Rough figures, taken from calculations and perturbed at random.

If you need the binding energy (positive if they attract) (between neutral defects) for the Si(Sb)–v(Ga) complex in zinc-blende gallium antimonide (No. 216) (remark: Si_Sb–v_Ga can rearrange into a lower defect), approximate HSE06 gives 0.27 eV.
Evaluating the binding energy (positive if they attract) (between neutral defects) for the Si(As)–v(B) complex in cubic boron arsenide with approximate HSE06 gives 1.09 eV.
In this work, the binding energy (positive if they attract) (between neutral defects) for the N(O)–N(O) complex in cuprite (cuprous oxide) at the approximate HSE06 level is about 0.17 eV.
The entry for the Sn(In)–v(O) complex in IGZO (InGaZnO4) (No. 10, chemically ordered alloy) records the approximate HSE06 binding energy (positive if they attract) (between neutral defects) as -0.2 eV.
The approximate HSE06 number for the binding energy (positive if they attract) (between neutral defects) of the B(Si)–F(C) complex in 4H-silicon carbide is about 4.38 eV.
Note on B on Ge's site next to P on Si's site in zinc-blende SiGe (F-43m, an ordered alloy) (remark: P_Si(+1) can rearrange into a lower defect): binding energy (positive if they attract) (between neutral defects) with approximate HSE06 is about 1.81 eV.
As for Si on Al's site next to Si on Al's site in wurtzite AlN (P63mc), the binding energy (positive if they attract) (between neutral defects) with approximate HSE06 comes out at about 0.57 eV.
The binding energy (positive if they attract) (between neutral defects) obtained with approximate HSE06 for the Bi(Ge)–v(Ge) complex in diamond-cubic germanium is 3.06 eV.
What does approximate HSE06 give for the binding energy (positive if they attract) (between neutral defects) of F on O's site next to interstitial H in rutile SnO2 (P42/mnm)? about -0.27 eV.
Entry for the Si(Ga)–Sn(Ga) complex in zinc-blende gallium arsenide (No. 216): approximate HSE06 binding energy (positive if they attract) (between neutral defects) = -0.1 eV.
Within approximate HSE06, the binding energy (positive if they attract) (between neutral defects) for the N(O)–N(O) complex in magnesium oxide (MgO) (No. 225) comes to 0.3 eV.
Approximate HSE06 binding energy (positive if they attract) (between neutral defects) for Mg on In's site next to O on P's site in zinc-blende InP (F-43m): 2.01 eV.
Density functional theory with approximate HSE06 puts the binding energy (positive if they attract) (between neutral defects) for C on Si's site next to F on C's site in 4H-SiC (P63mc) at 2.21 eV.
For Mg on Ga's site next to Si on Ga's site in zinc-blende GaAs (F-43m), the approximate HSE06 binding energy (positive if they attract) (between neutral defects) is about 1.8 eV.
